ML estimates for real and hypothetical materials (not calculations)

- La<sub>4</sub>SiSe<sub>2</sub>S in P2/m: ML-HSE06 estimated band gap E<sub>g</sub> 0.0 eV
- Sr<sub>2</sub>CoCl<sub>6</sub> in P2<sub>1</sub>/c: ML-r2SCAN+U B<sub>0</sub> 28 GPa
- melt-quenched amorphous B<sub>0.44</sub>Si<sub>0.41</sub>Ca<sub>0.15</sub>O<sub>1.63</sub>: ML-r2SCAN+rVV10 (remark: a learned potential made the glass) density (d) 2.3 g cm⁻³
- Na<sub>2</sub>Li<sub>2</sub>SnPbF<sub>12</sub> in P-31c: ML-r2SCAN m<sub>h</sub>* 27 m_e